a-B22C27H9N42 (density 3.049 g/cm³) was studied in ML-r²SCAN+rVV10 (remark: a learned potential made the glass), where its Young's modulus (Y) equals 510 GPa. Within ML-r²SCAN+rVV10, a neutral phosphorus-site vacancy in HoPSe4 (P-1, triclinic) (in the phosphorus-rich limit) is found to have a ΔEf of 2.4 eV. a-Ge38Te37Bi20Mg5 was studied in an ML model of a learned potential, where its density ρ equals 5.5 g/cm3. Within ML-r²SCAN+rVV10 with HSE06 band edges, a CoSi2(110)/ScAlN2(100) [wurtzite (11-20)] stack (remark: this method failed a lab check) is found to have an n-type SBH of 1.8 eV. Within ML-r²SCAN+rVV10, the (120) surface of Cs2NiTe2 (C2) is found to have an ionization energy of 3.0 eV. Within ML-r²SCAN+rVV10, CsHNaP (P3m1, trigonal) (remark: without LO-TO splitting) is found to have a highest phonon wavenumber at q = 0 (without LO–TO splitting) of 2264 1/cm. Mg2S3Zn (Cc, monoclinic) was studied in ML-r²SCAN, where its ε∞ (r2SCAN) equals 4.3. Li4O6RuTc (C2, monoclinic) was studied in ML-HSE, where its estimated VBM–CBM gap equals 2.1 eV. Within ML-r²SCAN+rVV10 with HSE06 band edges, Os(0001) on PbF2(111) (fluorite structure) is found to have an n-type SBH of 2.6 eV. bilayer AlI3 was studied in ML-r²SCAN+rVV10 (remark: this method failed a lab check), where its work of adhesion (Wad) equals 0.17 J m-2. Within ML-r²SCAN+rVV10, Tl(0001) on KBr(110) (rock salt structure) (remark: this method failed a lab check) is found to have a separation work of 0.3 J m-2. Within ML-r²SCAN with HSE06 band edges, indium incorporated on the zinc sublattice in zinc oxide (ZnO) (Cmcm, orthorhombic) (in the growth regime where the defect forms most readily) (remark: further charges may be stable) is found to have a formation energy for EF in the middle of the band gap of -0.6 eV. CdS2Sr (Cm, monoclinic) was studied in ML-r²SCAN and r²SCAN+rVV10, where its static k value equals 11. the KTa0.75Nb0.25O3/La0.5Bi0.5Lu0.5Y0.5O3 heterojunction (substrate: BaSnO3(001)) was studied in an ML model of a dielectric-dependent hybrid + SOC (remark: this method failed a lab check), where its valence band offset (first layer relative to the second layer) equals -0.7 eV. a Pt(111)/HfGeO4(001) stack was studied in ML-r²SCAN+rVV10 with HSE06 band edges, where its n-type SBH equals 2.5 eV. Bi3Ta4Zn3Zr2 (C2/c, monoclinic) was studied in ML-r²SCAN, where its plasma frequency equals 2.2 eV.